Surrogate-model predictions

bulk hexagonal BN, complex of Al in place of one B atom and Cl at a N site
functional: ML-predicted HSE06
remark: shallow levels aren't counted
ε(+1/0) above the valence band maximum: 3.54 eV

wurtzite AlN (space group P63mc), Ge_Al-K_i complex
functional: estimated HSE06
binding energy with pair and constituents neutral: 2.45 eV

wurtzite GaN, Na on Ga's site next to W on Ga's site
functional: surrogate HSE06
binding energy with the Fermi level at mid-gap: 2.57 eV

cubic Y2O3, nearest-neighbor pair of an extra, interstitial F atom and a Be_i interstitial
functional: ML-estimated HSE06
binding energy with the Fermi level at the conduction band's bottom: 0.14 eV